crystal & space group & theory & estimated bandgap [eV] \\
\hline
LiBiZn7Sn3O16 & P2 & ML-DFT-r2SCAN & 1.2 \\